ML-r2SCAN+rVV10 predicts that face-centered cubic Al(100) on top of A15 Nb3Au(110) (remark: this method failed a lab check) has a work of separation of 4.2 J/m².

ML-r2SCAN+rVV10 predicts that orthorhombic LaInO3(100) on top of tetragonal HgCdTe2(100) [zincblende (110)] (remark: this method failed a lab check) has a work of separation of 0.6 J/m².